Surrogate-model predictions

RbDyS2 (10-14) deposited on NaMgF3 (010); ML-r²SCAN+rVV10; interfacial work of separation: 0.68 J/m2
P6/mmm SrPd5(11-21) on P-6m2 LiPd(10-10); ML-r²SCAN+rVV10; interfacial work of separation: 2.62 J/m2
α-cristobalite-type SiO2 (001)/Os (0001) interface; ML-r²SCAN+rVV10 (remark: this method failed a lab check: a work of adhesion's change between two substrates); interfacial work of separation: 2.03 J/m2
ScSb (100) deposited on NdB6 (111); ML-r²SCAN+rVV10; interfacial work of separation: 1 J/m2